# Approximate values from a learned model for real and hypothetical materials (not simulated directly)

Calculations on the sodium self-interstitial in Na2LiBN2 in C2/m with ML-r2SCAN with HSE06 band edges (remark: further charges may be stable) yield a trap level Et − Ev (+1/0) of 3.37 eV. Calculations on Be(AtO3)2·H2O in P21/c with ML-r2SCAN0 yield a ΔHf of -0.91 eV atom⁻¹. Calculations on Sr2MgAg3Sn4 in P-4m2 with ML-r2SCAN yield a plasma frequency of 4.55 eV. With ML-r2SCAN+rVV10 with HSE06 band edges, we obtain for the La2TiO5(001)/InN(10-10) heterojunction a VBO (film relative to the substrate) of -1.57 eV. Calculations on CeU2Tl3O9F3 in Fmmm with ML-r2SCAN yield an estimated energy gap of 1.12 eV. Calculations on the interface of In0.25Al0.75As with In0.1875Ga0.8125P grown on GaAs(110) with ML-HSE06 with spin–orbit coupling (remark: this method failed a lab check) yield a VBO (first layer relative to the second layer) of 0.12 eV. With ML-r2SCAN, we obtain for Sr6PdZn in P-31c a bulk modulus K of 16.5 GPa. Calculations on the (112) surface of Zr30P5C12N8 in Cmcm with ML-PBEsol yield a workfunction of 3.37 eV. With ML-DD-RSH-CAM, we obtain for silicon incorporated on the gallium sublattice in Ga6Ag4Te25 in P21/c (remark: further charges may be stable) a trap level Et − Ev (+1/0) of 0.98 eV. Calculations on 1L BiOBr/TiC(100) with ML-r2SCAN+rVV10 with HSE06 band edges (remark: this method failed a lab check) yield an electron Schottky barrier of -0.20 eV. With ML-r2SCAN with HSE06 band edges, we obtain for the interface between NbMnGe and InGaAs2(110) (remark: this method failed a lab check) an electron Schottky barrier of -0.15 eV. Calculations on LaMgIr in F222 with ML-r2SCAN yield a shear modulus μ of 24.4 GPa. With ML-r2SCAN, we obtain for CsLiTiS3 in Cmcm a shear modulus μ of 18.0 GPa. Calculations on Sb(0001) in contact with NbN(110) with ML-r2SCAN+rVV10 (remark: this method failed a lab check) yield an interfacial cleavage energy of 1.40 J/m2. Calculations on SmCdH9Pd7 in R-3c with ML-r2SCAN, quasi-harmonic to first order yield a mean linear thermal expansion coefficient at 300 K from r2SCAN of 14.0 ×10⁻⁶ K⁻¹. Calculations on Cs2NaBP2 in C2/m with ML-r2SCAN+rVV10 yield an electron effective mass of 0.88 m_0. Calculations on Ba3SbI3 in I4132 with ML-r2SCAN+rVV10 yield an estimated energy gap of 1.57 eV. With ML-r2SCAN with HSE06's shift, we obtain for glassy Hf-doped TeO2 (19 cation % Hf) (remark: a learned potential made the glass; this method failed a lab check) an estimated Tauc gap of 3.65 eV. With ML-PBEsol with spin–orbit coupling, we obtain for LaMg2Fe7Co12Si7 in P2 a resistivity ρ at 300 K of 59 μΩ·cm. With ML-r2SCAN+rVV10, we obtain for Zr13H18N4S in P-1 a ΔHf of -0.96 eV atom⁻¹. With ML-r2SCAN, we obtain for Zr9C6S2 in P3 an estimated energy gap of 0.00 eV. With ML-r2SCAN+rVV10, we obtain for V(110) in contact with CdF2(110) (remark: this method failed a lab check) an interfacial cleavage energy of 2.79 J/m2. Calculations on AgGeVO5 in C2/c with ML-r2SCAN yield a valence-band hole effective mass of 4.4 m_0. With ML-r2SCAN+rVV10 with HSE06 band edges, we obtain for the SrBi2O4(100)/CaMg2As2(0001) heterojunction a VBO (film relative to the substrate) of -2.51 eV.